Properties predicted by machine learning for materials that may not exist

When Pt$_8$Ga$_2$Sn [C2/m] is calculated with ML-r2SCAN, the K$_0$ is 206 GPa. We ran ML-r2SCAN+rVV10 on LiBiTe$_2$ [P$\bar{4}$m2] and found that its K$_0$ is 28.9 GPa. We ran ML-r2SCAN on BaSO3 [Pm] and found that its K$_0$ is 48.1 GPa. When Sc4Hg2SeS [P1] is calculated with ML-r2SCAN, the K$_0$ is 79 GPa. When Ca$_3$LaO$_4$ [R3m] is calculated with ML-r2SCAN, the K$_0$ is 106 GPa. We ran ML-r2SCAN+rVV10 on AlCrAu$_4$I$_2$O$_{12}$ [P$\bar{1}$] and found that its K$_0$ is 84 GPa. When vanadium pentoxide (V$_2$O$_5$) [C2/m] is calculated with ML-r2SCAN, the K$_0$ is 59 GPa. We ran ML-r2SCAN on Ta$_2$NbCo$_3$Si$_3$ [Pnma] and found that its K$_0$ is 244 GPa.